Sb2S3 (P21/c), neutral Sb vacancy | ML-r²SCAN+rVV10 | change of the net moment by a vacancy: 0.975 μB